{"compound": "Si24.9Y8.1Al2.1O65 glass", "method": "ML-r²SCAN", "remark": "a learned potential made the glass", "per-atom formation energy [eV/atom]": -3.12}
{"compound": "amorphous Sb9Ge15As60Te16", "method": "ML-r²SCAN+D3", "remark": "a learned potential made the glass", "per-atom formation energy [eV/atom]": 0.07}
{"compound": "Si25.1Sr16O44.1N14.7 glass", "method": "ML-r²SCAN", "remark": "a learned potential made the glass", "per-atom formation energy [eV/atom]": -2.61}
{"compound": "gallium-arsenic-sulfur glass (17 at.% Ga, 14 at.% As and 69 at.% S)", "method": "ML-r²SCAN+D3", "remark": "a learned potential made the glass", "per-atom formation energy [eV/atom]": -0.25}
{"compound": "germanium-arsenic-antimony-sulfur glass (17 at.% Ge, 15 at.% As, 20 at.% Sb and 48 at.% S)", "method": "ML-r²SCAN+D3", "remark": "a learned potential made the glass", "per-atom formation energy [eV/atom]": -0.14}
{"compound": "germanium-silicon-tellurium-selenium glass (39 at.% Ge, 21 at.% Si, 20 at.% Te and 20 at.% Se)", "method": "ML-r²SCAN+D3", "remark": "a learned potential made the glass", "per-atom formation energy [eV/atom]": 0.00}
{"compound": "Si27.4Mg5.3Y2.8O64.4 glass", "method": "ML-r²SCAN", "remark": "a learned potential made the glass", "per-atom formation energy [eV/atom]": -2.98}
{"compound": "amorphous As94La6 oxynitride with 40% N", "method": "ML-r²SCAN", "remark": "a learned potential made the glass", "per-atom formation energy [eV/atom]": -1.25}
{"compound": "Si20Y9.8La3.2Ta2.1O64.9 glass", "method": "ML-r²SCAN", "remark": "a learned potential made the glass", "per-atom formation energy [eV/atom]": -3.25}
{"compound": "amorphous Ge45Si16Se39", "method": "ML-r²SCAN+D3", "remark": "a learned potential made the glass", "per-atom formation energy [eV/atom]": -0.08}
{"compound": "silicon-arsenic-antimony-sulfur glass (3 at.% Si, 9 at.% As, 13 at.% Sb and 75 at.% S)", "method": "ML-r²SCAN+D3", "remark": "a learned potential made the glass", "per-atom formation energy [eV/atom]": -0.08}
{"compound": "Y24.7Si12.7O62.5 glass", "method": "ML-r²SCAN", "remark": "a learned potential made the glass", "per-atom formation energy [eV/atom]": -3.47}
{"compound": "arsenic-antimony-tellurium glass (13 at.% As, 15 at.% Sb and 72 at.% Te)", "method": "ML-r²SCAN+D3", "remark": "a learned potential made the glass", "per-atom formation energy [eV/atom]": 0.07}
{"compound": "amorphous Sr57As26Al17 oxide", "method": "ML-r²SCAN", "remark": "a learned potential made the glass", "per-atom formation energy [eV/atom]": -2.89}
{"compound": "amorphous Sb19Si9Ga24Se26S22", "method": "ML-r²SCAN+D3", "remark": "a learned potential made the glass", "per-atom formation energy [eV/atom]": -0.41}
{"compound": "Si28.3Mg13.3O35N23.3 glass", "method": "ML-r²SCAN", "remark": "a learned potential made the glass", "per-atom formation energy [eV/atom]": -2.12}
{"compound": "amorphous Si49Se51", "method": "ML-r²SCAN+D3", "remark": "a learned potential made the glass", "per-atom formation energy [eV/atom]": -0.29}
{"compound": "amorphous Ge21Ga23Se56", "method": "ML-r²SCAN+D3", "remark": "a learned potential made the glass", "per-atom formation energy [eV/atom]": -0.39}
{"compound": "silicon-arsenic-antimony-selenium glass (16 at.% Si, 10 at.% As, 25 at.% Sb and 49 at.% Se)", "method": "ML-r²SCAN+D3", "remark": "a learned potential made the glass", "per-atom formation energy [eV/atom]": -0.19}
{"compound": "Mg15.6Si15.2Ti4.2Ta3O62 glass", "method": "ML-r²SCAN", "remark": "a learned potential made the glass", "per-atom formation energy [eV/atom]": -2.96}
{"compound": "Al20.6Mg13.2Ti4.9Si2.5O58.8 glass", "method": "ML-r²SCAN", "remark": "a learned potential made the glass", "per-atom formation energy [eV/atom]": -3.05}
{"compound": "tin-gallium-selenium-sulfur glass (20 at.% Sn, 15 at.% Ga, 51 at.% Se and 14 at.% S)", "method": "ML-r²SCAN+D3", "remark": "a learned potential made the glass", "per-atom formation energy [eV/atom]": -0.37}
{"compound": "Ga35.7Y8.4O35.2N20.7 glass", "method": "ML-r²SCAN", "remark": "a learned potential made the glass", "per-atom formation energy [eV/atom]": -1.87}
{"compound": "amorphous Ge31Sb3S66", "method": "ML-r²SCAN+D3", "remark": "a learned potential made the glass", "per-atom formation energy [eV/atom]": -0.26}